HfTeO4 (Pna21); ML-r2SCAN; magnetic moment: 0.000 μB/atom
CCrO₄ (Pnma, #62); ML-r2SCAN+rVV10; magnetic moment: 0.055 μB/atom
OSi₅₁ (R3, #146); ML-HSE06; magnetic moment: 0.000 μB/atom
AgSH (P4/nmm); ML-vdW-DF-cx; magnetic moment: 0.000 μB/atom
AgC₂GaTi₄ (P6₃/mmc, #194); ML-r2SCAN; magnetic moment: 0.001 μB/atom
Ag3RhCr2(SO4)6 (P-1); ML-r2SCAN; magnetic moment: 0.054 μB/atom
Li₂O₄Pu (P1̄, #2); ML-r2SCAN; magnetic moment: 0.224 μB/atom
Li2AlC (R3m); ML-r2SCAN; magnetic moment: 0.000 μB/atom